ML-r2SCAN, quasi-harmonic to first order gives Ba3SrSi2O8 [P-3m1, #164] a mean linear thermal expansion at 300 K by r2SCAN of 13 10⁻⁶/K.